Surrogate-model predictions for materials that may not exist (not simulated directly):

[ML-DD-r2SCANH with spin-orbit coupling] GeNaS2 [P2/m]: bandgap difference (lowest direct − fundamental, DD-r2SCANH) = 0.035 eV
[ML-r2SCAN+rVV10] CaI8Pb3 [R-3m]: energy separation ΔE to the next valence band = 0.081 eV
[ML-HSEsol] CoCrGe2Li2Se6 [C2/c]: estimated minimum direct band gap = 1.17 eV
[ML-r2SCAN shifted to the HSE06 gap] Be2CaN2 [I4/mcm]: estimated energy difference ΔE (absorption onset minus band gap) = 0.513 eV